formula & space group & method & mean linear thermal expansion at 300 K [ppm/K] \\
\hline
Ti2GeSi & P21/m & ML-r2SCAN & 9.1 \\
CuAl2AsSe2 & I-4m2 & ML-r2SCAN & 7.2 \\